# Output of a DFT surrogate for real and hypothetical materials

| Formula | Symmetry | Theory | Remark | Result |
|---|---|---|---|---|
| triclinic YAg₂InF₈ | P-1, No. 2 | ML-hybrid DFT (HSE06) | - | estimated band gap 3.51 eV |
| orthorhombic La₃Zn₂Ga | Cmmm, No. 65 | ML-DFT (r2SCAN) | - | resistivity at 300 K 100 μΩ cm |
| amorphous tantalum tellurium oxynitride (Te/(Ta+Te) = 0.02, N/(N+O) = 0.28) | - | ML-r2SCAN+rVV10 | a learned potential made the glass | Young's modulus 121 GPa |
| monolayer TiS3 on Pt(111) | - | ML-r2SCAN+rVV10 with HSE06 band edges | this method failed a lab check | electron barrier 0.24 eV |